Learned estimates of DFT results for real and hypothetical materials (not first-principles results).

ML-r2SCAN+rVV10 with HSE06 band edges run on Mg(10-10)/single-layer HfSe2 junction (remark: this method failed a lab check) finished: n-type Schottky barrier height = 0.16 eV
ML-r2SCAN+rVV10 with HSE06 band edges run on ZrTe2/single-layer HfS2 junction (remark: this method failed a lab check) finished: n-type Schottky barrier height = 0.29 eV
ML-r2SCAN+rVV10 with HSE06 band edges run on Pt3Sn(111)/single-layer PtS2 junction (remark: this method failed a lab check) finished: n-type Schottky barrier height = 1.05 eV
ML-r2SCAN+rVV10 with HSE06 band edges run on Ti3C2Cl2/single-layer MoTe2 junction (remark: this method failed a lab check) finished: n-type Schottky barrier height = 0.88 eV
ML-r2SCAN+rVV10 with HSE06 band edges run on Pb(110)/single-layer MoSe2 junction (remark: this method failed a lab check) finished: n-type Schottky barrier height = 0.45 eV
ML-r2SCAN+rVV10 with HSE06 band edges run on monolayer α-In2Se3 (octahedral In down) on ZrSiS (remark: this method failed a lab check) finished: n-type Schottky barrier height = -0.18 eV
ML-r2SCAN+rVV10 with HSE06 band edges run on VSe2/single-layer GaTe junction (remark: this method failed a lab check) finished: n-type Schottky barrier height = 1.41 eV
ML-r2SCAN+rVV10 with HSE06 band edges run on As(0001)/single-layer PtSe2 junction (remark: this method failed a lab check) finished: n-type Schottky barrier height = 0.42 eV
ML-r2SCAN+rVV10 with HSE06 band edges run on WSi2(110)/single-layer MoSi2N4 junction (remark: this method failed a lab check) finished: n-type Schottky barrier height = 0.38 eV
ML-r2SCAN+rVV10 with HSE06 band edges run on monolayer BiOCl on Ti3C2Cl2 (remark: this method failed a lab check) finished: n-type Schottky barrier height = -0.02 eV
ML-r2SCAN+rVV10 with HSE06 band edges run on Pt(110)/single-layer ZrNCl junction (remark: this method failed a lab check) finished: n-type Schottky barrier height = 0.20 eV
ML-r2SCAN+rVV10 with HSE06 band edges run on Au(100)/single-layer MoSSe (S side down) junction (remark: this method failed a lab check) finished: n-type Schottky barrier height = 0.51 eV
ML-r2SCAN+rVV10 with HSE06 band edges run on AuAl2(111)/single-layer BiOCl junction (remark: this method failed a lab check) finished: n-type Schottky barrier height = -0.37 eV
ML-r2SCAN+rVV10 with HSE06 band edges run on Ga(010)/single-layer SnSe2 junction (remark: this method failed a lab check) finished: n-type Schottky barrier height = 0.37 eV
ML-r2SCAN+rVV10 with HSE06 band edges run on monolayer ZrSe3 on Ir(100) (remark: this method failed a lab check) finished: n-type Schottky barrier height = 0.21 eV
ML-r2SCAN+rVV10 with HSE06 band edges run on ZrC(100)/single-layer SnS junction (remark: this method failed a lab check) finished: n-type Schottky barrier height = 1.19 eV
ML-r2SCAN+rVV10 with HSE06 band edges run on Ta2Se/single-layer phosphorene junction (remark: this method failed a lab check) finished: n-type Schottky barrier height = 0.31 eV
ML-r2SCAN+rVV10 with HSE06 band edges run on Ca2N/single-layer Sb2Te3 junction (remark: this method failed a lab check) finished: n-type Schottky barrier height = -0.28 eV
ML-r2SCAN+rVV10 with HSE06 band edges run on monolayer HfS2 on Au(100) (remark: this method failed a lab check) finished: n-type Schottky barrier height = 0.33 eV
ML-r2SCAN+rVV10 with HSE06 band edges run on TaC(100)/single-layer WSe2 junction (remark: this method failed a lab check) finished: n-type Schottky barrier height = 0.33 eV
ML-r2SCAN+rVV10 with HSE06 band edges run on monolayer SnSe2 on Zn(10-10) (remark: this method failed a lab check) finished: n-type Schottky barrier height = 0.06 eV
ML-r2SCAN+rVV10 with HSE06 band edges run on Sn(100)/single-layer Sb2Te3 junction (remark: this method failed a lab check) finished: n-type Schottky barrier height = -0.14 eV
ML-r2SCAN+rVV10 with HSE06 band edges run on monolayer Sb2Te3 on Mo(100) (remark: this method failed a lab check) finished: n-type Schottky barrier height = -0.17 eV
ML-r2SCAN+rVV10 with HSE06 band edges run on 1T-TaS2/single-layer GaSe junction (remark: this method failed a lab check) finished: n-type Schottky barrier height = 1.79 eV